Surrogate-model predictions (not calculations).

[ML-r²SCAN with HSE06 band edges] tetragonal Zr3SiO8 [I-42m], Al on the Zr site (AlZr) (remark: further charges may be stable): transition level above valence band (+1/0) = 0.83 eV
[ML-HSE06 hybrid DFT] monoclinic Mg3Ra2F10 [C2/m], F vacancy (VF) (remark: further charges may be stable): transition level above valence band (+1/0) = 7.45 eV
[ML-HSE06 hybrid DFT] tetragonal SnCdCu2S4 [I-42m], Mg on the Cu site (MgCu) (remark: further charges may be stable): transition level above valence band (+1/0) = 1.07 eV
[ML-HSE06 hybrid DFT] PbO [Pbcm], Li on Pb's site (remark: further charges may be stable): transition level above valence band (+1/0) = 0.24 eV
[ML-DD-RSH-CAM] trigonal InY4Sr6P9 [P3], P on the Y site (PY) (remark: further charges may be stable): transition level above valence band (+1/0) = 0.61 eV
[ML-r²SCAN with HSE06 band edges] rhombohedral GaCdPS [R3m], In on the Cd site (InCd) (remark: further charges may be stable): transition level above valence band (+1/0) = 2.12 eV
[ML-HSE06 hybrid DFT] Hg2BeTe3 [Cmc21], Nd on Te's site (remark: further charges may be stable; 4f levels left out): transition level above valence band (+1/0) = 0.73 eV
[ML-r²SCAN+rVV10 with HSE06 band edges] monoclinic C7H7LiO4 [P21/c], Cl on the O site (ClO) (remark: further charges may be stable): transition level above valence band (+1/0) = 2.41 eV
[ML-HSE06 hybrid DFT] rhombohedral Sr6CaHfB6O18 [R-3], N on the O site (NO) (remark: further charges may be stable): transition level above valence band (+1/0) = 0.74 eV
[ML-HSE06 hybrid DFT] RbCdCl3 [Pnma], Dy on Cd's site (remark: further charges may be stable; 4f levels left out): transition level above valence band (+1/0) = 4.19 eV
[ML-HSE06 hybrid DFT] rhombohedral Al2O3 [R-3c], Cr on the Al site (CrAl) (remark: further charges may be stable): transition level above valence band (+1/0) = 1.41 eV
[ML-HSE06 hybrid DFT] orthorhombic Cd4OS3 [Pmn21], Cl on the O site (ClO) (remark: further charges may be stable): transition level above valence band (+1/0) = 1.77 eV
[ML-HSE06 hybrid DFT] SrSiN2 [P21/c], C on N's site (remark: further charges may be stable): transition level above valence band (+1/0) = 0.45 eV
[ML-HSE06 hybrid DFT] CaZrP2O8 [I-4m2], Nb on Zr's site (remark: further charges may be stable): transition level above valence band (+1/0) = 3.21 eV
[ML-DD-RSH-CAM] triclinic Zr3PoSe8 [P-1], Se vacancy (VSe) (remark: further charges may be stable): transition level above valence band (+1/0) = 0.82 eV
[ML-r²SCAN with HSE06 band edges] orthorhombic SbAlO3 [Pccm], Co on the O site (CoO) (remark: further charges may be stable): transition level above valence band (+1/0) = 1.87 eV
[ML-HSE06 hybrid DFT] monoclinic Ga4NaCs2Sb2AsO13 [P21/m], Ba on the Cs site (BaCs) (remark: further charges may be stable): transition level above valence band (+1/0) = 3.57 eV
[ML-r²SCAN with HSE06 band edges] Sb2O3 [Pccn], Si on O's site (remark: further charges may be stable): transition level above valence band (+1/0) = 1.71 eV
[ML-r²SCAN with HSE06 band edges] In2S3 [I41/amd], O on S's site (remark: further charges may be stable): transition level above valence band (+1/0) = 0.25 eV
[ML-HSE06 hybrid DFT] orthorhombic CuZn2Nd2RbS6 [Cmcm], Co on the Cu site (CoCu) (remark: further charges may be stable; 4f levels left out): transition level above valence band (+1/0) = 1.39 eV
[ML-HSE06 hybrid DFT] tetragonal SnBeCu2S4 [I-42m], Mn on the Sn site (MnSn) (remark: further charges may be stable): transition level above valence band (+1/0) = 0.01 eV
[ML-HSE06 hybrid DFT] BaCuSi2AsP4 [P212121], Ba vacancy (remark: further charges may be stable): transition level above valence band (+1/0) = 0.02 eV
[ML-HSE06 hybrid DFT] IrSbTe [Pbca], Sb vacancy (remark: further charges may be stable): transition level above valence band (+1/0) = 0.58 eV
[ML-r²SCAN with HSE06 band edges] Mg8O7(O2) [R-3m], F on O's site (remark: further charges may be stable): transition level above valence band (+1/0) = 4.65 eV
[ML-HSE06 hybrid DFT] tetragonal SnS2 [P42/nmc], N on the S site (NS) (remark: further charges may be stable): transition level above valence band (+1/0) = 0.89 eV
[ML-DD-RSH-CAM] trigonal SiO2 [P3221], interstitial Ca atom (Ca_i) (remark: further charges may be stable): transition level above valence band (+1/0) = 8.46 eV
[ML-DD-RSH-CAM] orthorhombic CdSiAsP [I212121], As vacancy (VAs) (remark: further charges may be stable): transition level above valence band (+1/0) = 0.58 eV
[ML-DD-RSH-CAM] tetragonal VGaZn2N4 [I-4], Ga on the Zn site (Ga_Zn) (remark: further charges may be stable): transition level above valence band (+1/0) = 2.51 eV
[ML-HSE06 hybrid DFT] trigonal TaSnCrO6 [P-31c], N on the O site (NO) (remark: further charges may be stable): transition level above valence band (+1/0) = 0.89 eV
[ML-HSE06 hybrid DFT] monoclinic Bi2AgSe3Cl [P21/m], In on the Se site (InSe) (remark: further charges may be stable): transition level above valence band (+1/0) = 0.83 eV
[ML-DD-RSH-CAM] monoclinic W2InZnO8 [C2/c], O vacancy (VO) (remark: further charges may be stable): transition level above valence band (+1/0) = 1.30 eV
[ML-HSE06 hybrid DFT] hexagonal AlCuO2 [P63/mmc], Hf on the Cu site (HfCu) (remark: further charges may be stable): transition level above valence band (+1/0) = 2.70 eV